Calculated results with some random noise added

alpha-Al₂O₃ (space group R3̄c), defect pair of N incorporated on the O sublattice and the H interstitial (N_O–Hᵢ)
functional: approximate HSE06
trap level Et − Ev (2+/+): 0.44 eV

monoclinic HfO₂ (space group P2₁/c), defect pair of Si incorporated on the Hf sublattice and the Cu interstitial (Si_Hf–Cuᵢ)
functional: approximate HSE06
trap level Et − Ev (3+/2+): 0.55 eV